However they are worded, all statements below give machine-learned estimates of the named method's results, not calculations or measurements. Some random noise has been added.

For an overlayer of K(110) on rock salt-type TiC(110) with 4.2 atoms/nm² of H at the buried interface (remark: this method has passed no lab check, and failed one on pairs that react), we find the ML-estimated r2SCAN+rVV10 work of separation to be 0.8 J/m².
For the Al(111)/rock salt-type HfC(110) stack with 1/4 ML of Cl between the layers (remark: not checked against measurements), the ML-estimated r2SCAN work of separation (relaxed separated slabs minus the joined interface, per unit area, with the impurity on its preferred side) is about 2.0 J/m².
This section concerns TiN(001) on rock salt-type TaN(001) with 1/4 ML of O trapped beneath the film (remark: not checked against measurements), whose relaxed work of adhesion in ML-estimated r2SCAN is 1.1 J/m2.
Based on ML-estimated r2SCAN+rVV10, the separation energy per unit area (after relaxation, impurity kept on the side that minimizes the energy) for Al(111)/Ti-ended Mn5Si3-type Ti5Si3(0001) with 4.2e14 atoms/cm² of S between film and substrate (remark: this method has passed no lab check, and failed one on pairs that react) is estimated at 1.36 J/m².
We report the ML-estimated r2SCAN dopant segregation energy (positive if the dopant prefers the semiconductor interior to every interface site) for the Gd3Si5/SiGe(110) interface with interstitial Au (remark: an idealized interface) as about -3.7 eV.
Q: What is the ML-estimated r2SCAN relaxed work of separation for the CuPd(110)/tugarinovite-type WO2(100) interface after the addition of N at 7.2 atoms per nm² (remark: not checked against measurements)? A: 1.04 J/m².
Estimated pair binding energy (neutral charge states, negative if unbound) for Mo substituting for W and an empty W lattice site side by side in monolayer WS2 (ML-estimated HSE06): 0.69 eV.
Result for a single O atom replacing Ge next to substitutional W on the Ge site in SiGe (F-43m), ML-estimated HSE06 level, neutral-state binding energy: about 0.9 eV.
Turning to the Ru(0001)/LaAlO3(10-10) (rhombohedral perovskite structure) junction incorporating 6.4 atoms/nm² of B (remark: not checked against measurements), the ML-estimated r2SCAN interfacial work of separation amounts to about 1.8 J/m².
The predicted pair binding energy (neutral charge states, negative if unbound) for a complex of the N_i defect and the N-on-O substitution at nearest-neighbour separation in litharge-type SnO, using ML-estimated HSE06, is 0.7 eV.
[ML-estimated r2SCAN] The dopant segregation energy (best interface site relative to the semiconductor interior, negative if the interface is preferred) for the Cu interstitial where Ta2Si meets SiGe(001) (remark: an idealized interface) is -2.3 eV.
The entry for Ni(111) in contact with corundum-type Al2O3(11-20) across an interface containing an amount of H equivalent to 0.43 ML (remark: this method failed a lab check: a work of adhesion's change between two substrates) records the ML-estimated r2SCAN+rVV10 relaxed work of separation (cost per unit area of detaching the film, with the impurity on the more favourable face) as 0.69 J/m².
Turning to a vacancy with three Al on neighbouring lattice sites in Ge with interstitial Au attached (remark: all defects neutral), the ML-estimated HSE06 stepwise interstitial binding energy amounts to 4.4 eV.
The work of separation after relaxation obtained with ML-estimated r2SCAN for the Cu(001)/RuB2(110) (ruthenium diboride structure) boundary decorated with F at a coverage of 0.43 ML (remark: not checked against measurements) is about 0.6 J/m2.
Property: pair stabilization energy (energy saved by combining two neutral defects into a neutral complex); system: C at a site normally held by Ge adjacent to Cu substituting for Ge in SiGe (F-43m); ML-estimated HSE06 value: about 0.03 eV.
If you need the dopant segregation energy (best interface site relative to the semiconductor interior, negative if the interface is preferred) for a single Ni interstitial where Au3Zn (relaxed from COD 1510522) meets Si(111) (remark: an idealized interface), ML-estimated r2SCAN gives -1.25 eV.
